The following values are all machine-learning estimates of the named functional's results, rather than calculations or measurements. Some random noise has been added.

[estimated r2SCAN] The dopant segregation energy (positive if the dopant prefers the semiconductor interior to every interface site) for interstitial Al at the interface of Si (110) with an overlayer of RhO2 (remark: an idealized interface) is -6.2 eV.
We consider Be on the Ge sublattice in the interfacial region of In/Ge (111) (remark: an idealized interface), for which the estimated r2SCAN minimum segregation energy (interface minus semiconductor interior, at the most favourable site) is -0.1 eV.
According to estimated HSE06, the binding energy (positive if they attract) (between neutral defects) for the (Ag(Al) + Cr(i)) complex in AlN equals about 5.5 eV.
As for a single Ru interstitial at the Si (001) face beneath a layer of YPb2 (relaxed from COD 1523371) (remark: an idealized interface), the segregation energy (final minus initial energy as the dopant leaves the semiconductor interior for the best interface site) with estimated r2SCAN comes out at -1.8 eV.
The estimated HSE06 number for the incremental binding energy (separate cluster and interstitial minus the combined complex, all neutral) of the B_i defect attached to a vacant site bordered by one P in substitutional positions in α-Ge is 4.9 eV.
The predicted binding energy (positive if they attract) (between neutral defects) for interstitial Nb next to interstitial Pd in HfO2 (Pca21), using estimated HSE06, is 1.5 eV.
For reference, the estimated HSE06 binding energy for neutral defects (energy released on pairing) for a Bi–Li defect pair (Bi_O–Li_Al) in θ-Al2O3 (C2/m, no. 12) is 5.7 eV.
Turning to a defect pair of platinum replacing zirconium and vanadium replacing zirconium in tetragonal ZrSiO4 (zirconium(IV) silicate) (I4_1/amd, no. 141), the estimated HSE06 pair binding energy (positive means attraction) for neutral defects amounts to 4.3 eV.
With exchange and correlation described by estimated r2SCAN+rVV10, the relaxed separation energy per unit area for an overlayer of TiN (001) on Ti-terminated TiB2 (0001) with S impurities at 1.2e15 cm⁻² at the buried interface (remark: this method has passed no lab check, and failed one on pairs that react) is about 1.36 J m-2.
The estimated HSE06 value of the binding energy of the complex for neutral pair from neutral constituents (energy released on pairing) for a hafnium–boron defect pair (HfGe–BGe) in Ge is 0.76 eV.
The estimated r2SCAN prediction for the relaxed work of separation (cost per unit area of detaching the film, with the impurity on the more favourable face) of VC (001) covered first with 9.1 atoms/nm² of O and then with NiAl (110) (remark: not checked against measurements) is 0.10 J m-2.
